Surrogate-model predictions

| Crystal | System | Method | Migration barrier [eV] |
|---|---|---|---|
| 4H-silicon carbide | V<sub>Si</sub>-mediated Ca<sub>Si</sub> diffusion, 2+ charge state | ML-r²SCAN | 4.35 |
| tetragonal zirconia | nitrogen diffusing interstitially, 1+ charge state | ML-r²SCAN | 1.27 |
| rutile titanium dioxide | germanium diffusing interstitially, 2+ charge state | ML-estimated r²SCAN | 0.89 |